| crystal | space group | case | functional | remark | result |
|---|---|---|---|---|---|
| AlAs0.375Sb0.625/AlAs on GaAs(001) | - | - | ML-HSE06 with spin–orbit coupling | this method failed a lab check | valence band offset of AlAs0.375Sb0.625 with respect to AlAs 1.00 eV |
| monoclinic AgSc(TeO4)2 | C2/m | (110) surface, from the bulk band edges | ML-r²SCAN | - | ionisation energy 7.17 eV |
| cubic Pa3Pd3Sn4 | I-43d | neutral vacant tin site, at the Sn-rich extreme | ML-r²SCAN | - | formation energy 2.27 eV |
| monoclinic ordered ZrSe1.5Te1.5 | Pm | - | ML-r²SCAN | - | clamped-ion permittivity ε∞ computed with the r2SCAN functional 12.0 |
| PtO2(110) deposited on Si(110), coincidence cell 2 | - | - | ML-r2SCAN+rVV10 with HSE06 band edges | - | valence band offset of PtO2 with respect to Si -0.77 eV |
| orthorhombic La2Rh3Ge | Pmc2_1 | (011) surface | ML-RPBE | - | RPBE adsorption energy of NH2 -0.60 eV |
| a-As53S35Ga12 | - | - | ML-r2SCAN+D3 | a learned potential made the glass | estimated Eg excluding tail states 1.50 eV |
| tetragonal ZrO2(001)/NaH(100) interface | - | - | ML-r2SCAN+rVV10 | this method failed a lab check | work of separation W_sep 0.63 J m-2 |
| trigonal Mn8Mo2IrAu | P3m1 | - | ML-r²SCAN | - | estimated band gap 0.00 eV |
| rhombohedral Ba11Fe6O8(AsO3)2(AsO4)6 | R-3m | - | ML-r2SCAN+U | - | compression modulus 91 GPa |
| orthorhombic Ra2Sr4P3H3N6O6 | Cmc2_1 | (100) surface | ML-RPBE | - | RPBE adsorption energy of OH 0.31 eV |
| R-3m Bi4Se3(0001) on Fd-3m Si(110), fit 3 | - | - | ML-r2SCAN+rVV10 | this method failed a lab check | work of separation W_sep 1.08 J m-2 |